Estimated by a model fitted to DFT

sapphire (Al2O3), Zn on the Al sublattice and the Nb_Al substitutional defect on neighbouring sites; ML-predicted HSE06; binding energy (positive if they attract) (between neutral defects): 4.68 eV
zinc-blende GaAs, interstitial F next to interstitial Li; estimated HSE06; neutral binding energy: 1.79 eV
3C-SiC, first-neighbour pair formed by the Cl_Si substitutional defect and the Se_C substitutional defect; surrogate HSE06; complex binding energy for total charge +1: 2.35 eV
monoclinic HfO2, nearest-neighbor pair of substitutional F on the O sublattice and Cd in place of one Hf atom; surrogate HSE06; binding energy (Fermi level at the conduction band's bottom): 0.79 eV
zircon, ZrSiO4, Ba on Si's site next to interstitial N; surrogate HSE06; binding energy (positive if they attract) (Ba_Si(-2) + N_i(+1) → Ba_Si–N_i(-1)): 2.07 eV
c-BAs, Be on B's site next to Ge on B's site; ML-predicted HSE06; binding energy (positive if they attract) (between neutral defects): 2.27 eV
germanium, C on Ge's site next to Te on Ge's site; estimated HSE06; pair binding energy at total charge 0: 0.42 eV
rhombohedral LaAlO3, Li atom at an interstitial site beside W in place of one Al atom; ML-estimated HSE06; neutral binding energy: 0.74 eV
monoclinic ZrO2 (P21/c), interstitial H directly beside W on the Zr sublattice; estimated HSE06; neutral complex dissociation energy: 1.61 eV
zinc-blende ZnSe, Ge on Zn's site next to Ta on Zn's site; surrogate HSE06; binding energy associated with Ge_Zn(+2) + Ta_Zn(+1) → Ge_Zn–Ta_Zn(+3): -0.56 eV
bixbyite Y2O3, F_O-S_O pair; ML-estimated HSE06; binding energy with the Fermi level at mid-gap: 0.21 eV
antiferrodistortive SrTiO3, nearest-neighbor pair of Si on the Ti site and Na at a Sr site; ML-estimated HSE06; binding energy (positive if they attract) (Na_Sr(-1) + Si_Ti(0) → Na_Sr–Si_Ti(-1)): -0.11 eV